Surrogate-model predictions

At the ML-predicted r²SCAN+rVV10 level, F-43m GaP(110) on F-43m Li2AgSb(110) shows a work of separation of 0.84 J/m².
According to ML-predicted r²SCAN+rVV10, P4/nmm WO3(001) on Fm-3m Cs2ZrCl6(100) has a work of separation of 0.15 J/m².
At the ML-predicted r²SCAN+rVV10 level, cubic TiIr$_3$(110)/tetragonal MgF$_2$(110) (remark: this method failed a lab check: work of separation) shows a work of separation of 0.79 J/m².
According to ML-predicted r²SCAN+rVV10, P21/c La2Si2O7(011) on P63/mmc MoS2(0001) has a work of separation of 0.32 J/m².
According to ML-predicted r²SCAN+rVV10, cubic SiGe(110)/antifluorite Na$_2$O(110) has a work of separation of 2.01 J/m².
According to ML-predicted r²SCAN+rVV10, hexagonal Nb$_2$GaC(0001)/C40 NbGe$_2$(0001) has a work of separation of 4.45 J/m².
At the ML-predicted r²SCAN+rVV10 level, α-MoGe$_2$(001)/tetragonal Ti$_2$N(110) shows a work of separation of 4.24 J/m².
According to ML-predicted r²SCAN+rVV10, tetragonal Ta$_2$B(101)/orthorhombic YSi(111) has a work of separation of 3.24 J/m².
At the ML-predicted r²SCAN+rVV10 level, the CaF$_2$(110)/Sc(0001) interface (remark: this method failed a lab check: a work of adhesion's change between two substrates) shows a work of separation of 1.02 J/m².
At the ML-predicted r²SCAN+rVV10 level, cubic LaCd(100)/cubic MgAu(111) shows a work of separation of 2.58 J/m².
According to ML-predicted r²SCAN+rVV10, I4/mmm Pt2Si(112) on P63/mmc Ru(0001) has a work of separation of 3.86 J/m².
According to ML-predicted r²SCAN+rVV10, the AlN(11$\bar{2}$0)/W(110) interface (remark: this method failed its lab check) has a work of separation of 2.63 J/m².
At the ML-predicted r²SCAN+rVV10 level, hexagonal Cr$_2$AlC(10$\bar{1}$0)/tetragonal HfH$_2$(101) shows a work of separation of 1.78 J/m².
According to ML-predicted r²SCAN+rVV10, Fm-3m BaSe(100) on I41/amd ZrSiO4(110) has a work of separation of 0.38 J/m².
At the ML-predicted r²SCAN+rVV10 level, tetragonal Ta$_2$Si(211)/tetragonal PdHg(111) shows a work of separation of 3.46 J/m².
According to ML-predicted r²SCAN+rVV10, tetragonal Zr$_2$Ni(101)/hexagonal Dy(0001) has a work of separation of 2.79 J/m².